Surrogate-model predictions

Pb(111) on Ta-ended TaN(0001) (tungsten carbide structure) was studied in estimated r2SCAN+rVV10 (remark: this method has passed no lab check, and failed one on pairs that react), where its work of separation equals 3 J/m².
Within estimated r2SCAN+rVV10, the tetragonal CaGeN2 (001)/hexagonal MoS2 (0001) interface is found to have a work of separation of 0.6 J/m².
the cubic Au (111)/trigonal SnSe2 (0001) interface was studied in estimated r2SCAN+rVV10 (remark: this method failed a lab check: work of separation), where its work of separation equals 0.7 J/m².
the orthorhombic BaPd (111)/orthorhombic Ba2ZnAs2 (110) interface was studied in estimated r2SCAN+rVV10 (remark: this method failed a lab check: work of separation), where its work of separation equals 0.8 J/m².
P63/mmc Ti2InN(0001) on I4/mcm Pt3Ge(211) was studied in estimated r2SCAN+rVV10, where its work of separation equals 5.2 J/m².
Within estimated r2SCAN+rVV10, the cubic LaCd (100)/cubic CdTe (110) interface (remark: this method failed a lab check: work of separation) is found to have a work of separation of 1.7 J/m².
the tetragonal Nb5Si3 (110)/hexagonal Zn (0001) interface was studied in estimated r2SCAN+rVV10, where its work of separation equals 3.3 J/m².
Within estimated r2SCAN+rVV10, the rhombohedral RbPrSe2 (0001)/hexagonal Li3As (0001) interface is found to have a work of separation of 0.5 J/m².
Fm-3m NbC(100) on Im-3m Mo(100) was studied in estimated r2SCAN+rVV10, where its work of separation equals 5.6 J/m².
Within estimated r2SCAN+rVV10, the cubic ScAl3 (100)/trigonal IrGe4 (10-10) interface is found to have a work of separation of 2.3 J/m².
Within estimated r2SCAN+rVV10, the cubic Cu2O (110)/tetragonal CdSnP2 (101) interface is found to have a work of separation of 1.2 J/m².
the cubic TbZn (110)/tetragonal HfO2 (100) interface was studied in estimated r2SCAN+rVV10 (remark: this method failed a lab check: work of separation), where its work of separation equals 2.2 J/m².